# Properties predicted by machine learning for known or invented materials (not calculations)

crystal  symmetry  system  method  result
Ti₄Co₃Ni₄Ge₄Ru  R3m  -  ML-r2SCAN meta-GGA  magnetization M 0.041 μB/atom
ZrSc₂Ti₂Al₄Ge₃  Cm  -  ML-r2SCAN meta-GGA  C_abs/V of a small sphere in water (400–700 nm) 12.6 μm²/μm³
YWO3  Pnma  neutral O vacancy  ML-r²SCAN+U  change in net magnetic moment per vacancy 0.005 μB
Ba4GeBiAuSe7  P2  -  ML-r²SCAN+rVV10 and r²SCAN  C13 28 GPa
Ni₁₀H₁₁Ru₂₄  P3̄m1  -  ML-r2SCAN meta-GGA  min(E_non-FM) − EFM -2 meV per magnetic atom
MgPd₂Zn₅  Immm  -  ML-r2SCAN meta-GGA  AU 3.1
Ti4Ga(PO4)6  R-3  -  ML-r²SCAN+U  vm 4.86 km s⁻¹
Cs2TlGdBr6  C2  -  ML-r²SCAN+rVV10  hole density-of-states effective mass 2.14 m₀
KZn2GaMo4O12  P1  -  ML-HSE06 hybrid DFT  below-bandgap Fresnel reflectance 0.148
BaHoAgSe₃  Cmcm  at 300 kelvin  ML-r²SCAN+rVV10  frequency at which the normalised accumulated lattice thermal conductivity reaches 90% 99 cm^-1
AgLiIn₂Se₄  I4̄2m  -  ML-r²SCAN+rVV10  B/G 3.29
Ag2TaF8  P-1  -  ML-r²SCAN+rVV10  ΘD 202 K